Machine-learning estimates, not calculations

We ran ML-estimated r2SCAN+rVV10 on Pmmn Cu3Ge(100) on Pm-3m HoMg(100) and found that its work of separation is 2.55 J m⁻². When SrNbO3(101) covered by SrPd2(110) is calculated with ML-estimated r2SCAN+rVV10, the work of separation is 1.63 J m⁻². When P63/mmc AuSn(10-10) on Pca21 CoAsS(120) is calculated with ML-estimated r2SCAN+rVV10 (remark: this method failed a lab check: work of separation), the work of separation is 1.31 J m⁻². When hexagonal Co(0001) covered by CuAl2(211) is calculated with ML-estimated r2SCAN+rVV10, the work of separation is 3.69 J m⁻². We ran ML-estimated r2SCAN+rVV10 on ZrW2(100) covered by LaRu2(100) and found that its work of separation is 5.49 J m⁻². When Ir(111) covered by VNi3(101) is calculated with ML-estimated r2SCAN+rVV10, the work of separation is 5.56 J m⁻². We ran ML-estimated r2SCAN+rVV10 on ZnAl2S4(110) covered by K2PdCl6(110) and found that its work of separation is 0.35 J m⁻². When a film of Sr(111) on TaB(111) is calculated with ML-estimated r2SCAN+rVV10 (remark: this method has passed no lab check, and failed one on pairs that react), the work of separation is 2.07 J m⁻². When Y2C(10-14) covered by Sb2Te(0001) is calculated with ML-estimated r2SCAN+rVV10, the work of separation is 2 J m⁻². We ran ML-estimated r2SCAN+rVV10 on Mo(100) covered by ZrSi(111) and found that its work of separation is 4.05 J m⁻². When I4/mmm Gd2BiO2(001) on I4/mmm Ca4Bi2O(001) is calculated with ML-estimated r2SCAN+rVV10 (remark: this method failed a lab check: work of separation), the work of separation is 0.9 J m⁻². When Ca(110) covered by Nb3B2(110) is calculated with ML-estimated r2SCAN+rVV10, the work of separation is 2.4 J m⁻². When InP(111)A covered by TiSi2(010) (Fddd) is calculated with ML-estimated r2SCAN+rVV10 (remark: this method failed a lab check: work of separation), the work of separation is 1.63 J m⁻². When I4/mmm MoSi2(001) on P21/m V2O5(001) is calculated with ML-estimated r2SCAN+rVV10 (remark: this method failed a lab check: work of separation), the work of separation is 1.89 J m⁻². We ran ML-estimated r2SCAN+rVV10 on P6/mmm ZrB2(10-11) on Fm-3m YH2(111) and found that its work of separation is 2.03 J m⁻². We ran ML-estimated r2SCAN+rVV10 on AgCu2PS4(010) covered by CuTe(001) (remark: this method failed a lab check: work of separation) and found that its work of separation is 0.33 J m⁻².